Estimates, from a fitted model

# ML-estimated band gap [electron volts]; ML-estimated melting point [K]; ML-estimated thermal conductivity [W/(m K)]
PrCo3(BO3)4 | 2.70, 1500, 4.8
ZnNi2F6 | 6.54, 1400, 5.2
tetragonal Yb0.51Y0.49VO4 (I41/amd) | 3.55, 2100, 5.4
Zn3Ag2Se4 | 1.77, 1300, 0.9
Rb2Hg3Te4 | 1.59, 880, 0.35
Ba2Be0.2Zn0.8Se3 | 2.75, 1500, 0.9
YbMn2P2 | 0.45, 1700, 4.4
Ba2ZnCd2Se5 | 2.32, 1400, 0.67